Surrogate-model predictions

tetragonal Ti4O5(100)/cubic Fe(100) was studied in ML-predicted r2SCAN+rVV10, where its work of separation W_sep equals 3.58 J m-2.
La(111) on Mo-ended Mo3Si(110) was studied in ML-predicted r2SCAN+rVV10 (remark: this method has passed no lab check, and failed one on pairs that react), where its work of separation W_sep equals 3.2 J m-2.
cubic NbO(100)/tetragonal Ga2Te5(121) was studied in ML-predicted r2SCAN+rVV10 (remark: this method failed a lab check: work of separation), where its work of separation W_sep equals 2.31 J m-2.
Within ML-predicted r2SCAN+rVV10, hexagonal NbN(10-10)/cubic Fe3O4(100) is found to have a work of separation W_sep of 2.66 J m-2.
Within ML-predicted r2SCAN+rVV10, cubic VH2(110)/tetragonal Rb2HgO2(001) (remark: this method failed a lab check: work of separation) is found to have a work of separation W_sep of 0.26 J m-2.
Within ML-predicted r2SCAN+rVV10, P21/c ZrO2(111) on Ima2 Sr2In2O5(100) is found to have a work of separation W_sep of 1.42 J m-2.
P21 AsS2(100) on Fddd RuAl2(101) was studied in ML-predicted r2SCAN+rVV10, where its work of separation W_sep equals 1.6 J m-2.
hexagonal VB2(10-11)/perovskite YScO3(001) was studied in ML-predicted r2SCAN+rVV10 (remark: this method failed a lab check: work of separation), where its work of separation W_sep equals 1.65 J m-2.
Fm-3m Rh(100) on Fm-3m HfB12(100) was studied in ML-predicted r2SCAN+rVV10, where its work of separation W_sep equals 5.82 J m-2.
hexagonal ZrNi3(10-10)/cubic LuRh2(100) was studied in ML-predicted r2SCAN+rVV10, where its work of separation W_sep equals 3.83 J m-2.
Within ML-predicted r2SCAN+rVV10, cubic ThN(100)/AlB2-type ThNi2(10-11) is found to have a work of separation W_sep of 2.33 J m-2.
Within ML-predicted r2SCAN+rVV10, Pd(111) on TaSi2(10−11) (remark: this method has passed no lab check, and failed one on pairs that react) is found to have a work of separation W_sep of 4.27 J m-2.
Within ML-predicted r2SCAN+rVV10, Fm-3m ThO2(110) on I4/mmm Dy2O2Te(103) is found to have a work of separation W_sep of 1.15 J m-2.
Within ML-predicted r2SCAN+rVV10, Fd-3m LaRh2(111) on P4/mcc NbTe4(111) is found to have a work of separation W_sep of 2.3 J m-2.
Within ML-predicted r2SCAN+rVV10, tetragonal HfH2(112)/B2 HoRh(110) is found to have a work of separation W_sep of 3.17 J m-2.
Within ML-predicted r2SCAN+rVV10, monoclinic NdS2(010)/orthorhombic BaTiO3(100) is found to have a work of separation W_sep of 1.1 J m-2.